Surrogate-model predictions

With ML-estimated r2SCAN+rVV10, we obtain for the P6/mmm CoSn (0001)/P312 SrGeTeO₆ (0001) interface (remark: this method failed a lab check: work of separation) a work of separation of 0.63 J/m². Calculations on Pm-3m ZrRu(100) on P-3m1 Co2AlSi2(0001) with ML-estimated r2SCAN+rVV10 yield a work of separation of 4.97 J/m². Calculations on Hf(0001) on Y-ended YB2(0001) (aluminium diboride structure) with ML-estimated r2SCAN+rVV10 (remark: this method has passed no lab check, and failed one on pairs that react) yield a work of separation of 2.59 J/m². With ML-estimated r2SCAN+rVV10, we obtain for the P6₃/mmc K₃Bi (0001)/Pnma SnSe (100) interface a work of separation of 0.42 J/m². Calculations on the I4/mcm CuAl₂ (110)/Pm3̄m TiRu (100) interface with ML-estimated r2SCAN+rVV10 yield a work of separation of 5.01 J/m². Calculations on the P6₃/mmc PtSn (101̄1)/I4/mmm NbGa₃ (101) interface with ML-estimated r2SCAN+rVV10 yield a work of separation of 2.68 J/m². Calculations on the Pm3̄m Ni₃Ge (110)/Fd3̄m ZnGa₂O₄ (110) interface with ML-estimated r2SCAN+rVV10 (remark: this method failed a lab check: work of separation) yield a work of separation of 2.01 J/m². With ML-estimated r2SCAN+rVV10, we obtain for the Ta-terminated tungsten carbide-type TaN (0001)–Ir (001) interface (remark: this method has passed no lab check, and failed one on pairs that react) a work of separation of 6.97 J/m². Calculations on the R3̄m GaGeTe (0001)/P4/nmm SrHCl (001) interface with ML-estimated r2SCAN+rVV10 yield a work of separation of 0.16 J/m². Calculations on the R3̄ ZnSnF₆ (011̄2)/P3̄1m CaSb₂O₆ (101̄2) interface with ML-estimated r2SCAN+rVV10 yield a work of separation of 1.1 J/m². Calculations on the I4/mmm HfH₂ (101)/Pm3̄m ScAl₃ (110) interface with ML-estimated r2SCAN+rVV10 yield a work of separation of 2.09 J/m². With ML-estimated r2SCAN+rVV10, we obtain for Cmcm ZrSi2(010) on Fm-3m Pt(100) a work of separation of 5.45 J/m². With ML-estimated r2SCAN+rVV10, we obtain for the P6/mmm LaCu₂ (101̄1)/Fm3̄m NbC (100) interface a work of separation of 2.08 J/m². Calculations on the I4/mmm Bi₂O₂Se (101)/Pnma BiCuS₂ (001) interface with ML-estimated r2SCAN+rVV10 yield a work of separation of 0.51 J/m². Calculations on the P6₃/mmc Mg (0001)/P6₃/mmc Ru (101̄1) interface with ML-estimated r2SCAN+rVV10 yield a work of separation of 3.16 J/m². Calculations on P63/mmc Cr2AlC(10-10) on P42/mnm GeO2(100) with ML-estimated r2SCAN+rVV10 (remark: this method failed a lab check: work of separation) yield a work of separation of 1.64 J/m². Calculations on the Pnma PdSi (101)/Fm3̄m ScSb (100) interface with ML-estimated r2SCAN+rVV10 yield a work of separation of 1.63 J/m². Calculations on the Fddd Ag₂SO₄ (111)/P2₁3 RuSi (110) interface with ML-estimated r2SCAN+rVV10 yield a work of separation of 1.58 J/m². Calculations on the Pm3̄m HoTl (110)/I4₁/amd BaCu₂O₂ (101) interface with ML-estimated r2SCAN+rVV10 (remark: this method failed a lab check: work of separation) yield a work of separation of 2.03 J/m². Calculations on Pm-3m NdB6(111) on P63mc MoN(11-20) with ML-estimated r2SCAN+rVV10 yield a work of separation of 2.75 J/m². Calculations on the I4/mcm Hf₂Si (211)/P6₃/mmc Sm (0001) interface with ML-estimated r2SCAN+rVV10 yield a work of separation of 2.59 J/m². Calculations on the Fm3̄m Al (110)/P6₃/mmc PdTe (101̄1) interface with ML-estimated r2SCAN+rVV10 yield a work of separation of 2.31 J/m². With ML-estimated r2SCAN+rVV10, we obtain for the Fm3̄m Pd (100)/Pbam Ca₂SnO₄ (010) interface (remark: this method failed a lab check: work of separation) a work of separation of 1.72 J/m². Calculations on R32 Ni3S2(01-12) on Pm-3m NbIr3(100) with ML-estimated r2SCAN+rVV10 yield a work of separation of 3.82 J/m².